# Values estimated by a neural network for known or invented materials

* Li2 Mg1 Se2 in #156: ML-HSE06 estimated band gap 3.46 eV